Calculated results with some random noise added

| Crystal | Space group | Case | Method | Remark | Result |
|---|---|---|---|---|---|
| cubic C | Fd-3m | C_i–As_C | approximate HSE06 | - | pair binding energy (neutral defects, positive means attraction) 4.88 eV |
| CdTe | - | P_Te–Ga_Cd | approximate HSE06 | - | pair binding energy (Fermi level at the conduction band minimum, positive means attraction) 0.69 eV |
| Si | - | O_i–Au_Si | approximate HSE06 | - | pair binding energy (neutral defects, positive means attraction) 1.15 eV |
| 4H-SiC | - | v_C–Ge_Si | approximate HSE06 | - | pair binding energy (Fermi level at the valence band maximum, positive means attraction) 0.5 eV |
| monoclinic ZrO2 | P2_1/c | Ta_Zr–Hf_Zr | approximate HSE06 | - | pair binding energy (Hf_Zr (q = 0) + Ta_Zr (q = +1) → (Hf_Zr–Ta_Zr) (q = +1), positive means attraction) -0.03 eV |
| corundum (Al2O3) | - | Zr_Al–Ti_Al | approximate HSE06 | - | pair binding energy (Ti_Al (q = -1) + Zr_Al (q = -1) → (Ti_Al–Zr_Al) (q = -2), positive means attraction) 0.62 eV |
| molybdenite (MoS2) | P6_3/mmc | W_Mo–O_S | approximate HSE06 | - | pair binding energy (Fermi level at the conduction band minimum, positive means attraction) -0.22 eV |
| GaN | - | Mg_Ga–Fe_Ga | approximate HSE06 | - | pair binding energy (Fe_Ga (q = 0) + Mg_Ga (q = 0) → (Fe_Ga–Mg_Ga) (q = 0), positive means attraction) 0.11 eV |
| HfO2 | Pca21 | F on O's site next to Si on Hf's site | approximate HSE06 | - | pair binding energy (F_O (q = +1) + Si_Hf (q = -2) → (F_O–Si_Hf) (q = -1), positive means attraction) 0.79 eV |
| monoclinic Ga2O3 | - | S_O–Ge_Ga | approximate HSE06 | - | pair binding energy (Ge_Ga (q = +1) + S_O (q = 0) → (Ge_Ga–S_O) (q = +1), positive means attraction) -0.21 eV |
| cubic Sc2O3 | Ia-3 | H_i–Al_Sc | approximate HSE06 | Al_Sc–H_i(-1) is lower with its parts further apart | pair binding energy (Al_Sc (q = 0) + H_i (q = -1) → (Al_Sc–H_i) (q = -1), positive means attraction) -0.36 eV |
| GaAs | - | v_As–C_As | approximate HSE06 | v_As can rearrange into a lower defect | pair binding energy (Fermi level at the valence band maximum, positive means attraction) 1.2 eV |
| β-Si3N4 | - | Si_N–C_N | approximate HSE06 | - | pair binding energy (C_N (q = -1) + Si_N (q = +1) → (C_N–Si_N) (q = 0), positive means attraction) 2.35 eV |
| Ge | - | v_Ge–Si_Ge | approximate HSE06 | - | pair binding energy (Si_Ge (q = 0) + v_Ge (q = -1) → (Si_Ge–v_Ge) (q = -1), positive means attraction) -0.09 eV |
| α-quartz SiO2 | P3_221 | Sn_Si–N_O | approximate HSE06 | the host may rearrange around N_O–Sn_Si(+3); N_O–Sn_Si(+3) may not be converged | pair binding energy (N_O (q = +1) + Sn_Si (q = 0) + 2 h⁺ → (N_O–Sn_Si) (q = +3), positive means attraction) 0.95 eV |
| monoclinic InGaZnO4 | P2/m | Mg_Zn–Li_Zn, ordered alloy | approximate HSE06 | - | pair binding energy (Li_Zn (q = 0) + Mg_Zn (q = 0) → (Li_Zn–Mg_Zn) (q = 0), positive means attraction) -0.32 eV |
| anatase (TiO2) | - | Nb_Ti–Mg_Ti | approximate HSE06 | the host may rearrange around Mg_Ti–Nb_Ti(+2); the host may rearrange around Mg_Ti(+1) | pair binding energy (Mg_Ti (q = +1) + Nb_Ti (q = +1) → (Mg_Ti–Nb_Ti) (q = +2), positive means attraction) -0.37 eV |
| rhombohedral perovskite LaAlO3 | - | Sr_La–N_O | approximate HSE06 | - | pair binding energy (N_O (q = 0) + Sr_La (q = -1) → (N_O–Sr_La) (q = -1), positive means attraction) -0.25 eV |
| HfZrO4 | Pc | Mg on Hf's site next to W on Hf's site, an ordered alloy | approximate HSE06 | the host may rearrange around Mg_Hf–W_Hf(+2); the host may rearrange around Mg_Hf(0) | pair binding energy (Mg_Hf (q = 0) + W_Hf (q = +2) → (Mg_Hf–W_Hf) (q = +2), positive means attraction) 0.45 eV |
| zinc-blende GaP | F-43m | Cd on Ga's site next to a vacancy of Ga | approximate HSE06 | Cd_Ga–v_Ga(0) can rearrange into a lower defect; the host may rearrange around Cd_Ga–v_Ga(0); Cd_Ga–v_Ga can rearrange into a lower defect; v_Ga can rearrange into a lower defect | pair binding energy (Fermi level at the valence band maximum, positive means attraction) 2.11 eV |
| cubic In2O3 | - | v_O–Sn_In | approximate HSE06 | - | pair binding energy (Sn_In (q = +1) + v_O (q = +2) → (Sn_In–v_O) (q = +3), positive means attraction) -0.86 eV |
| MgO | - | Ti_Mg–Sc_Mg | approximate HSE06 | - | pair binding energy (Fermi level in the middle of the gap, positive means attraction) -0.58 eV |
| AlN | - | O_N–Hf_Al | approximate HSE06 | - | pair binding energy (Hf_Al (q = 0) + O_N (q = 0) → (Hf_Al–O_N) (q = 0), positive means attraction) 1.76 eV |
| ZnO | - | In_Zn–In_Zn | approximate HSE06 | - | pair binding energy (neutral defects, positive means attraction) -0.39 eV |
| rutile SnO2 | P42/mnm | Nb on Sn's site next to a vacancy of O | approximate HSE06 | - | pair binding energy (Fermi level at the valence band maximum, positive means attraction) -0.38 eV |
| zircon (ZrSiO4) | - | v_O–N_O | approximate HSE06 | - | pair binding energy (N_O (q = +1) + v_O (q = +2) → (N_O–v_O) (q = +3), positive means attraction) 0.06 eV |